Approximate values from a learned model for materials that may not exist (not first-principles results)

At the ML-r2SCAN level, amorphous Zn76Hf24 oxide (remark: a learned potential made the glass) shows a static dielectric constant of 15.0.
At the ML-r²SCAN+rVV10 level, an Ag(110) contact to single-layer GeSe shows an energy per unit area to separate the interface into unrelaxed slabs of 0.97 J/m2.
According to ML-r2SCAN, ordered LiCr2In0.4Ga0.6Se4 in P-1, triclinic has a r2SCAN electronic dielectric constant of 10.3.
At the ML-r²SCAN+D4 level, CdAs2F2 in R-3m, rhombohedral shows a G of 16.8 GPa.
According to ML-r²SCAN+rVV10, amorphous In54Ga19Mg18W9 oxide (remark: a learned potential made the glass) has a formation energy per atom (E_form) of -2.05 eV per atom.
According to ML-r²SCAN+rVV10, the (10-12) Cs2Lu6S9 surface in P-31m, trigonal has a γ_surf of 0.59 J/m2.
According to ML-HSE06, the Sb_Sn defect in ZrSnS3 in Pnma, orthorhombic (remark: further charges may be stable) has a (1+/0) thermodynamic transition level above the valence band edge of 1.45 eV.
At the ML-r²SCAN+rVV10 level, the (101) GeS2 surface in I-42d, tetragonal (from the bulk band edges) shows an E_vac − E_VBM of 6.68 eV.
At the ML-r2SCAN level, the (0001) SrYCuAs2 surface in P63mc, hexagonal shows a ΔE_ads(OH) at the r²SCAN level of -1.85 eV.
According to ML-r2SCAN, YCu2 on an InGaP2(110) substrate has an energy per unit interface area of -1.07 J/m2.
At the ML-r²SCAN, quasi-harmonic to first order level, ordered Mg0.2Zn0.8Se0.5S0.5 in P3m1, trigonal shows a mean linear thermal expansion coefficient at room temperature from r2SCAN of 6.9 10⁻⁶/K.
According to ML-r2SCAN, a neutral N vacancy in Nb2Ti6WN9 in R3m (N-rich) has a defect formation energy of 0.44 eV.
According to ML-HSE06 on a learned potential's paths, I hopping between interstitial positions in Ca2TeI2 in R-3m, rhombohedral (ion charge: 1, path: the easiest) has a barrier height for migration of 0.39 eV.
At the ML-r²SCAN+D4 level, ZrNb(PO4)3 in Pmmn shows a formation energy from the elements of -2.80 eV per atom.
According to an ML model of a dielectric-dependent hybrid + SOC, the junction between NaNb0.75Sb0.25O3 and NaNbO3, pseudomorphic on CaSnO3(001) (remark: this method failed a lab check) has a CBM of the second layer relative to the first layer of -0.12 eV.
At the ML-HSE06, on the structure from r²SCAN level, Gd4Ti4NbInO18 in P1, triclinic shows an ε_∞ (HSE06) of 4.85.
According to ML-RPBE, the (111) VPd6Pt2 surface in Fmmm, orthorhombic has a H adsorption energy (RPBE) of -0.39 eV.
At the ML-r²SCAN+rVV10 level, amorphous Si14Se86 (remark: a learned potential made the glass) shows an E-modulus of 11.4 GPa.
According to ML-HSE06, glassy Y20.4Si11.3La6O62.3 (remark: a learned potential made the glass) has a predicted electronic band gap taking tail states into account of 5.42 eV.
According to ML-r²SCAN+rVV10 with HSE06 band edges, the NaTaO3(010)–Ir(001) interface has a φ_Bn of 0.88 eV.
At the ML-HSE06 on a learned potential's paths level, Tl hopping between interstitial positions in ordered TlSbSe0.5S1.5 in P-1, triclinic (ion charge: 1, path: the easiest) shows a barrier height for migration of 0.26 eV.
According to ML-r2SCAN, LiSbZr2O6 in C2/c, monoclinic (remark: without LO-TO splitting) has a highest Γ-point phonon frequency of 758 cm-1.
According to ML-r²SCAN+rVV10 with HSE06 band edges, P63/mmc InGaO3(11-20) on I-42d CuGaSe2(101), fit 2 has a VBM of the film relative to the substrate of -2.44 eV.
At the ML-r2SCAN level, Cs2SiH5F in I4mm, tetragonal shows a G of 9.0 GPa.
According to ML-r²SCAN+rVV10, Al2TeS2 in C2/m, monoclinic (remark: without LO-TO splitting) has a highest Γ-point phonon frequency of 509 cm-1.
At the ML-r2SCAN level, a Re3Ru/HfO2 gate stack (remark: a learned potential made the glass) shows a work per unit area to separate the interface without relaxation of 2.41 J/m2.
At the ML model of the study of adsorption in HSE06 (starting from r²SCAN's structures) level, the (110) Na2HgGeTe4 surface in I-4, tetragonal shows a sulfur adsorption energy calculated with the HSE06 hybrid functional of 0.22 eV.
According to ML-r²SCAN+rVV10 with HSE06 band edges, a Ta2Se contact to single-layer MoSSe (Se side down) (remark: this method failed a lab check) has a φ_Bn of 0.41 eV.
According to ML-r²SCAN with HSE06 band edges, the Hf_Sc defect in Y3ScO6 in Cmc21, orthorhombic (remark: further charges may be stable) has a (1+/0) thermodynamic transition level above the valence band edge of 4.58 eV.
At the ML-RPBE level, the (102) Li2Rh2C surface in P4/mmm, tetragonal shows a H adsorption energy (RPBE) of -0.66 eV.
According to ML-r2SCAN, SnZn9Ga3 in C2/m has a predicted bandgap of 0.00 eV.
At the ML-r²SCAN and r²SCAN+rVV10 level, NaZn4Ga5Te12 in I-42m, tetragonal shows an ε_s of 11.4.